Calculated results with some random noise added

approximate HSE06 run on diamond cubic Si (Fd-3m), Sb on Si's site next to Zn on Si's site finished: pairing energy for E_F at the CBM (energy released on pairing) = 1.17 eV
approximate HSE06 run on HfO2 (Pca21, orthorhombic), Mg–vacancy complex (Mg_Hf–V_O) (remark: the host may rearrange around Mg_Hf(0)) finished: pairing energy for neutral defects (energy released on pairing) = 6.99 eV
approximate HSE06 run on α-quartz SiO2 (P3221, trigonal), Hf–Sn complex (Hf_Si–Sn_Si) (remark: the host may rearrange around Hf_Si–Sn_Si(-1)) finished: pairing energy for (Hf_Si–Sn_Si)′ formed from Hf_Si× + Sn_Si′ (energy released on pairing) = -0.14 eV